Estimates from a network trained on simulations for materials that may not exist (not calculations)

## Zr3Zn3Fe2Mo3PtW4 [P-62m]
ML-r²SCAN results
Drude plasma frequency: 2.21 eV

## Ba2ThHf6O16 [R-3]
ML-r²SCAN results
K_0: 172 GPa

## Te36.6Hf2.8O24.9N35.8 glass
ML-r²SCAN+rVV10 results
remark: a learned potential made the glass
formation energy per atom (E_form): -0.52 eV per atom

## NaBaP [P-62m]
ML-HSEsol results
remark: without LO-TO splitting
highest phonon wavenumber at q = 0 (without LO–TO splitting): 234 cm-1

## film of Ag (001) on bixbyite-structured Y2O3 (110)
ML-r²SCAN+rVV10 with HSE06 band edges results
electron Schottky barrier: 2.64 eV

## DyNi4As2 [P42/mnm], (211) surface
ML-r²SCAN results
work function: 4.22 eV

## amorphous Ge34As14Se21Te31
ML-HSE results
remark: a learned potential made the glass
estimated E_g excluding tail states: 1.48 eV

## Y3Sb2 [P4/nmm], (103) facet
ML-r²SCAN results
E_ads(H) from r2SCAN: -1.20 eV

## In3Nb2O4 [P-3m1], (11-21) facet
ML-r²SCAN+rVV10 results
E_surf: 0.99 J/m²

## interface of LaAl0.25Y0.75O3 with YScO3, coherently strained to (001)-oriented KTaO3
an ML model of a dielectric-dependent hybrid+SOC results
remark: this method failed a lab check
VBM of LaAl0.25Y0.75O3 relative to YScO3: -0.03 eV

## Sr3Zr5Ta3N8 [P4/nmm], (100) facet
ML-RPBE results
adsorption energy of atomic hydrogen at the GGA-RPBE level: -0.87 eV

## amorphous La79Hf13Cu8 oxide
ML-r²SCAN with HSE06's shift results
remark: a learned potential made the glass; this method failed a lab check
estimated Tauc gap energy E_T: 4.45 eV

## WSn [P4/nmm], (101) facet
ML-r²SCAN results
work function: 4.48 eV

## glassy Al2O3-SnO2-Ga2O3 (30.1 mol% Al2O3 and 16.9 mol% Ga2O3, balance SnO2)
ML-r²SCAN+rVV10 results
remark: a learned potential made the glass
modulus of elasticity in tension: 142 GPa

## NpAsSe3 [R3m]
ML-r²SCAN+rVV10 results
shear modulus: 18.2 GPa

## PbSrZnTeO6 [Ibam]
ML-r²SCAN+rVV10 results
estimated VBM–CBM gap: 2.55 eV